Approximate values: calculated results with some random noise added.

Using approximate DFT-HSE06, we find that the segregation energy E_seg from the In₀.₅Ga₀.₅P interior for Sn in place of Ga or In at the interface of In0.5Ga0.5P on GaAs(001) (1.56×10¹⁴ per cm²) is -0.1 eV.
We consider Ge in place of Ga or In at the interface of In0.25Ga0.75As on GaAs(001) (1.56×10¹⁴ per cm²), for which the approximate DFT-r2SCAN energy at the Ga site in the seventh atomic layer of GaAs relative to the main interface site is 0.03 eV.
With the approximate DFT-HSE06 functional, the association energy (positive means attraction) for neutral pair from neutral constituents for the Zr-vacancy pair (Zr(Hf)–V(Hf)) in hafnium dioxide (Pca2₁) (remark: Zr_Hf–v_Hf(0) has rearranged away from the named sites; the host may rearrange around Zr_Hf–v_Hf(0); Zr_Hf–v_Hf can rearrange into a lower defect; v_Hf(0) can rearrange into a lower defect; the host may rearrange around v_Hf(0); v_Hf can rearrange into a lower defect) works out to -0.06 eV.
The table lists the approximate r2SCAN+rVV10 with HSE06 band edges electron barrier from YOI into LaOI for a bilayer with LaOI on top of YOI as 0.16 eV.
When the Sn-on-Si defect in atomic layer 2 (site 1, next to 4 Si atoms) of the Si/amorphous Pt₀.₅₀Si₀.₅₀ junction, sample 2 is treated with approximate HSE06+SOC, the electron Schottky barrier shift ΔφBn is -0.10 eV.
For C on Si's site next to P on Si's site in 3C-SiC (F-43m), the association energy (positive means attraction) for neutral pair from neutral constituents at the approximate DFT-HSE06 level of theory is about 0.12 eV.
The value we adopt for the approximate DFT-r2SCAN Em (3D, upper bound) of vacancy-assisted diffusion of substitutional Cl on O sites in corundum aluminium oxide (q = +1) (remark: At the highest saddle the closed shell isn't the lowest electronic state) is 4.97 eV.
For migration of the Ni interstitial in monoclinic zirconium oxide (q = +2) (remark: At the highest saddle the closed shell isn't the lowest electronic state; If the spin changes on the way, to 2 unpaired electrons, the barrier in r2SCAN could be as low as 3.06 eV; If the spin changes on the way, to 2 unpaired electrons, the barrier in HSE06 could be as low as 2.79 eV), the approximate DFT-r2SCAN energy barrier for migration within the (1 0 0) plane is about 4.05 eV.
In approximate DFT-HSE06, the association energy (positive means attraction) for Al(Si)′ + B(Si)′ → (Al(Si)-B(Si))′′ associated with the Al-B pair (Al(Si)–B(Si)) in diamond cubic elemental silicon is -0.30 eV.
As for H in hcp Co at 550 K, the lowest site segregation energy ΔE_seg with approximate DFT-r2SCAN comes out at about 0.23 eV.
Evaluating the hole barrier from Al₀.₂₅Ga₀.₇₅Sb into AlAs₀.₃₁₂₅Sb₀.₆₈₇₅ for Al0.25Ga0.75Sb/AlAs0.3125Sb0.6875 on GaSb(001) with approximate HSE06+SOC gives about 0.48 eV.
For the Mg₂La/6H-SiC(0001) metal-semiconductor junction (remark: this method failed its lab check), the p-type Schottky barrier at the approximate r2SCAN with HSE06 band edges level of theory is 1.17 eV.
Evaluating the electron barrier from β-In₀.₂₅Ga₁.₇₅O₃ into β-Al₀.₂₅In₀.₂₅Ga₁.₅O₃ for the β-(InₓGa₁₋ₓ)₂O₃ (x = 0.125)/β-Al₀.₂₅In₀.₂₅Ga₁.₅O₃ heterojunction grown on β-In₀.₂₅Ga₁.₇₅O₃(2̄01) with approximate dielectric-dependent hybrid+SOC gives about -0.1 eV.
The n-type Schottky barrier for Cmcm ZrSi(010) on Pm-3m SrTiO3(100) (remark: this method failed a lab check: a barrier's change between two metals on one substrate), according to approximate r2SCAN+rVV10 with HSE06 band edges, is about 0.38 eV.
For the hole barrier from Bi₂Se₃ into BaSb₂O₆ for the Bi₂Se₃(0001) [R3̄m]/BaSb₂O₆(112̄0) [P3̄1m] heterojunction, the approximate r2SCAN+rVV10 with HSE06 band edges value is 2.99 eV.
